All results below come from a machine-learned surrogate that estimates what the named method would give; none is a calculation or measurement. Some random noise has been added.

This section concerns the interface between Ag(111) and RuO2(110) (rutile structure) containing 3.4e14 S atoms per square centimetre (remark: this method has passed no lab check, and failed one on pairs that react), whose relaxed separation energy per unit area in ML-predicted r2SCAN+rVV10 is 1.10 J/m2.
Within ML-predicted r2SCAN, the segregation energy per dopant atom for the amorphous Ga0.9Al0.1O1.5/Si(001) heterointerface hosting P at a site normally held by Si (remark: an idealized interface; a learned potential made the glass) comes to about -0.76 eV.
Within ML-predicted HSE06, the defect-pair binding energy for an interstitial Al atom immediately neighbouring an interstitial O atom in Ge (Fd-3m) (remark: all defects neutral) comes to 1.3 eV.
In the case of P at a site normally held by Y paired with a single Ta atom replacing Y at nearest-neighbour distance in bixbyite Y2O3 (remark: all defects neutral), the defect-defect binding energy from ML-predicted HSE06 is 1.25 eV.
For the C-on-Ge substitution and Mo occupying one Ge site in adjacent positions in the Ge (Fd-3m) lattice (remark: all defects neutral), the pairwise binding energy expected from ML-predicted HSE06 is 1.1 eV.
The ML-predicted HSE06 functional places the neutral complex binding energy for one Sc atom in an interstitial position next to the B monovacancy in zinc-blende BAs at about 3.5 eV.
Method: ML-predicted HSE06; property: neutral-state binding energy; structure: the 1NN complex of interstitial Hf with Cr at a site normally held by Ge in germanium; value: 2.6 eV.
Based on ML-predicted HSE06, the complex binding energy (sum of the two neutral formation energies minus that of the neutral pair) for the C adatom as a nearest neighbour of a single Bi atom replacing Mo in monolayer MoTe2 is estimated at 0.91 eV.
The ML-predicted r2SCAN number for the film-substrate work of separation (including relaxation, with the impurity remaining on the surface where it is more stable) of RuO2(110) (rutile structure) coated with Ir(111), with a sheet density of 7.7e14 S atoms per cm² at the boundary (remark: not checked against measurements) is about 0.2 J/m2.
Using ML-predicted r2SCAN, we find that the segregation energy (minimum dopant energy over interface sites minus its energy within the semiconductor) for the Na_i defect at the Mg (hcp)/Si(001) interface (remark: an idealized interface) is about -0.8 eV.
The short answer is that the ML-predicted r2SCAN interface segregation energy for the Ru/Si(111) interface with Te occupying one Si site (remark: an idealized interface) is -1.70 eV.
The ML-predicted HSE06 data give the binding energy (neutral pair relative to its separate neutral parts, positive if bound) for an extra C atom between lattice sites as a nearest neighbour of one S atom in an interstitial position in AlAs as 1.39 eV.
Q: What is the ML-predicted HSE06 binding energy (cost of moving the two defects far apart, all species neutral) for the Hf interstitial and a substitutional Ag atom side by side in germanium? A: 1.9 eV.
Based on ML-predicted HSE06, the pair binding energy (neutral charge states, negative if unbound) for Bi substituting for Si next to Ti at a site normally held by Si in silicon is estimated at about 1.3 eV.
Result for N on the Si sublattice in the first coordination shell of the Al-on-Si substitution in SiGe, ML-predicted HSE06 level, pair stabilization energy (energy saved by combining two neutral defects into a neutral complex): about 1.50 eV.
The segregation energy (best interface site versus semiconductor bulk, negative values favour pile-up) for the B_i defect placed at the Mg-on-SiGe(001) interface (remark: an idealized interface), according to ML-predicted r2SCAN, is -3.8 eV.
